Rough figures, taken from calculations and perturbed at random

According to approximate HSE06, O<sub>i</sub>–O<sub>i</sub> in β-trisilicon tetranitride (remark: O_i–O_i can rearrange into a lower defect) has a (-/2-) thermodynamic transition level above the valence band edge of 2.59 eV.

According to approximate HSE06, Si<sub>Hf</sub>–In<sub>Hf</sub> in monoclinic hafnium(IV) oxide has a pair binding energy (positive means attraction) for neutral pair from neutral constituents of 1.03 eV.

At the approximate r2SCAN level, interstitial fluorine (F<sub>i</sub>) diffusion in monoclinic zirconium(IV) oxide (q = +1) (remark: The r2SCAN search in 96 sites also met a path whose top is at only about 1.8 eV; The lowest form's or the saddle's largest moves, in the smaller cell and then in HSE06, add up to over 0.8 Å, so HSE06's value is less sure; At the highest saddle the closed shell isn't the lowest electronic state; If the spin changes on the way, to 2 unpaired electrons, the barrier in r2SCAN could be as low as 1.91 eV) shows a migration energy in the (1 0 0) plane of 2.37 eV.

At the approximate HSE06 level, Te<sub>Si</sub>–Te<sub>Si</sub> in Si (elemental silicon) shows a pair binding energy (positive means attraction) for (Te<sub>Si</sub>–Te<sub>Si</sub>)<sup>2+</sup> formed from Te<sub>Si</sub><sup>+</sup> + Te<sub>Si</sub><sup>+</sup> of 0.87 eV.

At the approximate HSE06 level, F on O's site next to F on O's site in bixbyite In2O3 in Ia-3 shows a pair binding energy (positive means attraction) for neutral pair from neutral constituents of -0.57 eV.

At the approximate HSE06 level, N<sub>O</sub>–Li<sub>Ga</sub> in β-gallium sesquioxide (remark: Li_Ga–N_O(+5) has rearranged away from the named sites; the host may rearrange around Li_Ga–N_O(+5); Li_Ga–N_O(+5) may not be converged) shows a pair binding energy (positive means attraction) for (Li<sub>Ga</sub>–N<sub>O</sub>)<sup>5+</sup> formed from Li<sub>Ga</sub><sup>+</sup> + N<sub>O</sub><sup>4+</sup> of 4.01 eV.

At the approximate HSE06 level, Ga<sub>Al</sub>–C<sub>N</sub> in AlN (aluminium nitride) shows a pair binding energy (positive means attraction) for E<sub>F</sub> at the CBM of 0.57 eV.

At the approximate HSE06 level, Li on Zn's site next to a vacancy of Zn in zinc-blende ZnSe in F-43m (remark: Li_Zn–v_Zn can rearrange into a lower defect) shows a (-/2-) thermodynamic transition level below the conduction band edge of 1.31 eV.

At the approximate HSE06 level, Va<sub>Sn</sub>–Va<sub>Sn</sub> in α-tin(II) oxide (remark: v_Sn–v_Sn(-4) may not be converged) shows a pair binding energy (positive means attraction) for (Va<sub>Sn</sub>–Va<sub>Sn</sub>)<sup>4-</sup> formed from Va<sub>Sn</sub><sup>2-</sup> + Va<sub>Sn</sub><sup>2-</sup> of -0.72 eV.

According to approximate HSE06, Si<sub>C</sub>–F<sub>C</sub> in 4H-carborundum has a (3+/+) thermodynamic transition level above the valence band edge of 0.59 eV.

According to approximate HSE06, Va<sub>Ga</sub>–Al<sub>Ga</sub> in GaN (gallium mononitride) has a pair binding energy (positive means attraction) for (Al<sub>Ga</sub>–Va<sub>Ga</sub>)<sup>-</sup> formed from Al<sub>Ga</sub><sup>0</sup> + Va<sub>Ga</sub><sup>-</sup> of 0.04 eV.

According to approximate HSE06, Cu<sub>Ga</sub>–C<sub>As</sub> in GaAs (gallium monoarsenide) has a pair binding energy (positive means attraction) for (C<sub>As</sub>–Cu<sub>Ga</sub>)<sup>2-</sup> formed from C<sub>As</sub><sup>-</sup> + Cu<sub>Ga</sub><sup>-</sup> of -0.89 eV.

According to approximate r2SCAN, vacancy-mediated zirconium diffusion on the cobalt sublattice in fluorite-type cobalt disilicide has a 3D migration barrier of 2.52 eV.

According to approximate HSE06, C<sub>Al</sub>–C<sub>Al</sub> in corundum (aluminum(III) oxide) has a pair binding energy (positive means attraction) for (C<sub>Al</sub>–C<sub>Al</sub>)<sup>3+</sup> formed from C<sub>Al</sub><sup>+</sup> + C<sub>Al</sub><sup>2+</sup> of 0.95 eV.

According to approximate HSE06, Va<sub>W</sub>–C<sub>S</sub> in 2H-tungsten(IV) sulfide has a pair binding energy (positive means attraction) for (C<sub>S</sub>–Va<sub>W</sub>)<sup>-</sup> formed from C<sub>S</sub><sup>0</sup> + Va<sub>W</sub><sup>-</sup> of 0.64 eV.

According to approximate HSE06, interstitial zirconium (Zr<sub>i</sub>) diffusion in ordered zincblende GaInAs<sub>2</sub> (q = +2) has a migration energy in the (0 0 1) plane of 1.38 eV.